Machine-learning estimates, not calculations

According to ML-estimated r2SCAN+rVV10, I4/mmm Hf3Te2(001) on Fm-3m Cu(111) has a work per unit area to separate the interface into two free surfaces of 0.95 J/m².
At the ML-estimated r2SCAN+rVV10 level, SrHg (100) (Pm-3m) deposited on yttrium hexaboride (110) (Pm-3m) shows a work per unit area to separate the interface into two free surfaces of 2.65 J/m².
At the ML-estimated r2SCAN+rVV10 level, calcium (111) (Fm-3m) deposited on titanium hydride (112) (I4/mmm) shows a work per unit area to separate the interface into two free surfaces of 1.44 J/m².
According to ML-estimated r2SCAN+rVV10, yttrium disilicide (10-10) (P6/mmm) deposited on PdCu3 (100) (Pm-3m) has a work per unit area to separate the interface into two free surfaces of 3.07 J/m².
At the ML-estimated r2SCAN+rVV10 level, gold (111) deposited on aluminum phosphate (10−12) (remark: this method failed a lab check: a work of adhesion's change between two substrates) shows a reversible work per unit area to separate the interface into two free surfaces of 0.33 J/m².
At the ML-estimated r2SCAN+rVV10 level, P-3m1 TiSe2(0001) on P-3m1 PtSe2(0001) shows a work per unit area to separate the interface into two free surfaces of 0.32 J/m².
According to ML-estimated r2SCAN+rVV10, TiRe (100) (Pm-3m) deposited on BaPdS2 (110) (Cmcm) (remark: this method failed a lab check: work of separation) has a work per unit area to separate the interface into two free surfaces of 3.29 J/m².
At the ML-estimated r2SCAN+rVV10 level, nickel subsulfide (10-11) (R32) deposited on platinum silicide (011) (Pnma) shows a work per unit area to separate the interface into two free surfaces of 1.55 J/m².
According to ML-estimated r2SCAN+rVV10, P4/mmm CoPt(100) on Fm-3m NaCl(110) (remark: this method failed a lab check: work of separation) has a work per unit area to separate the interface into two free surfaces of 0.93 J/m².
According to ML-estimated r2SCAN+rVV10, molybdenum mononitride (11-20) (P63mc) deposited on magnesium aluminate (111) (Fd-3m) (remark: this method failed a lab check: work of separation) has a work per unit area to separate the interface into two free surfaces of 2.78 J/m².
At the ML-estimated r2SCAN+rVV10 level, lead sulfide (100) (Fm-3m) deposited on RbTmO2 (0001) (R-3m) shows a work per unit area to separate the interface into two free surfaces of 0.28 J/m².
At the ML-estimated r2SCAN+rVV10 level, barium magnesium niobate (10-12) (P-3m1) deposited on BaHfN2 (001) (P4/nmm) shows a work per unit area to separate the interface into two free surfaces of 0.67 J/m².